formula, symmetry, method, largest atomic moment [μB]
CeZr6Sn16TiO48, "C2/m, No. 12", ML-PBE0, 0.7
FeSc2SnS6, Imma, ML-r2SCAN+rVV10, 3.5
Sb2Cr4N3, "P4/nmm, No. 129", ML-DFT (r2SCAN), 2.7
In2CuO4, P4/ncc, ML-r2SCAN+U, 0.7